Estimated by a model fitted to DFT

When an orthorhombic YGe(001)/cubic Li2Se(111) stack is calculated with ML-estimated r2SCAN+rVV10 (remark: this method failed a lab check: work of separation), the ideal work of separation is 0.8 J/m2.
When a hexagonal YGa2(10-11)/δ-ZnCl2(100) stack is calculated with ML-estimated r2SCAN+rVV10 (remark: this method failed a lab check: work of separation), the ideal work of separation is 1 J/m2.
We ran ML-estimated r2SCAN+rVV10 on a tetragonal MoSi2(110)/tetragonal Sn(110) stack and found that its ideal work of separation is 1.8 J/m2.
When a CsCl-type TmTl(111)/cubic ZrRu(110) stack is calculated with ML-estimated r2SCAN+rVV10, the ideal work of separation is 2.8 J/m2.
When Fddd TiGe2(111) on Immm V3B4(001) is calculated with ML-estimated r2SCAN+rVV10, the ideal work of separation is 3.7 J/m2.
When In(101) on RuO2(100) (rutile structure) is calculated with ML-estimated r2SCAN+rVV10 (remark: this method has passed no lab check, and failed one on pairs that react), the ideal work of separation is 1.6 J/m2.
We ran ML-estimated r2SCAN+rVV10 on P63/mmc Mo2GaC(10-10) on P63/mmc Ru2B3(10-10) and found that its ideal work of separation is 3 J/m2.
We ran ML-estimated r2SCAN+rVV10 on a monoclinic BiS2(10-1)/tetragonal Ba2ZrO4(001) stack and found that its ideal work of separation is 0.9 J/m2.
We ran ML-estimated r2SCAN+rVV10 on a monoclinic V2O5(001)/wurtzite CuI(10-10) stack and found that its ideal work of separation is 0.3 J/m2.
We ran ML-estimated r2SCAN+rVV10 on P-6m2 TaN(10-10) on P-3m1 AgScSe2(10-10) (remark: this method failed a lab check: work of separation) and found that its ideal work of separation is 0.4 J/m2.
We ran ML-estimated r2SCAN+rVV10 on an orthorhombic InGaN2(010) [wurtzite (10-10)]/monoclinic BiO2(100) stack and found that its ideal work of separation is 1.2 J/m2.
We ran ML-estimated r2SCAN+rVV10 on a tetragonal HfH2(101)/orthorhombic PtGe(011) stack and found that its ideal work of separation is 2.4 J/m2.
We ran ML-estimated r2SCAN+rVV10 on Fm-3m NbN(100) on I-42m Ag2BaGeS4(001) (remark: this method failed a lab check: work of separation) and found that its ideal work of separation is 1 J/m2.
We ran ML-estimated r2SCAN+rVV10 on an α-Al(111)/rock-salt InTe(110) stack and found that its ideal work of separation is 0.9 J/m2.
When a cubic SrHg(110)/cubic BaZrO3(100) stack is calculated with ML-estimated r2SCAN+rVV10 (remark: this method failed a lab check: work of separation), the ideal work of separation is 1.5 J/m2.
We ran ML-estimated r2SCAN+rVV10 on Y(0001) bonded to Al-terminated Ti2AlN(0001) (remark: this method has passed no lab check, and failed one on pairs that react) and found that its ideal work of separation is 2.8 J/m2.
When Im-3m W(111) on Fm-3m RbF(100) is calculated with ML-estimated r2SCAN+rVV10 (remark: this method failed a lab check: work of separation), the ideal work of separation is 0.8 J/m2.
When a tetragonal Pd4S(100)/SnSe(100) (Pnma) stack is calculated with ML-estimated r2SCAN+rVV10 (remark: this method failed a lab check: work of separation), the ideal work of separation is 1.8 J/m2.
We ran ML-estimated r2SCAN+rVV10 on a tetragonal TaMoN(001)/cubic PbS(111) stack (remark: this method failed a lab check: work of separation) and found that its ideal work of separation is 0.6 J/m2.
When Pa-3 PtAs2(100) on R-3m CuRhO2(01-12) is calculated with ML-estimated r2SCAN+rVV10, the ideal work of separation is 1.9 J/m2.
When an α2-Ti3Al(0001)/palmierite-type Sr3V2O8(0001) stack is calculated with ML-estimated r2SCAN+rVV10 (remark: this method failed a lab check: work of separation), the ideal work of separation is 1.4 J/m2.
We ran ML-estimated r2SCAN+rVV10 on a tetragonal CrO2(100)/monoclinic NbAs2(001) stack and found that its ideal work of separation is 2.7 J/m2.
We ran ML-estimated r2SCAN+rVV10 on P63mc MoN(11-20) on P6/mmm SrAg5(0001) and found that its ideal work of separation is 2.5 J/m2.
When I4/mcm Nb5Si3(100) on P43212 ZnP2(001) is calculated with ML-estimated r2SCAN+rVV10 (remark: this method failed a lab check: work of separation), the ideal work of separation is 2.3 J/m2.